# Neural-network predictions for possibly hypothetical materials

formula & symmetry & method & hydrostatic bulk modulus [GPa] \\
\hline
Sn$_3$Pt$_2$FeSc$_3$ & P$\bar{6}$2m & ML-r2SCAN meta-GGA & 117 \\